Surrogate-model predictions for materials that may not exist (not first-principles results)

ML-r²SCAN run on CsHfAsSe in Pmmn finished: predicted band-gap energy = 0.07 eV
ML-HSE06 + SOC run on CdxZn1−xO (x = 0.25)–AlxGa1−xN (x = 0.6875) heterointerface on Mg0.3125Zn0.6875O(10−10) (remark: this method failed a lab check) finished: ΔEc (second layer relative to the first layer) = 1.51 eV
ML-r2SCAN+rVV10 run on AgUS3 in Imm2 finished: Tr(κL)/3 of the isotopically pure material at room temperature (BTE, r2SCAN functional) = 1.21 W/m-K
ML-HSE run on MgGe4O9 in P321 finished: high-frequency relative permittivity = 3.04
ML-HSE run on BaYZn3InO7 in P63mc, (10-10) slab, from the bulk band edges finished: E_vac − E_VBM = 6.23 eV
ML-r²SCAN run on ZnMoRh6 in P4/mmm finished: bulk modulus K = 261 GPa
ML-r²SCAN run on Nb12IrAl3 in Pmmm finished: plasma frequency ωp = 2.87 eV
ML-HSE run on Y3GaS6 in Cmc21, (010) slab, from the bulk band edges finished: E_vac − E_VBM = 7.60 eV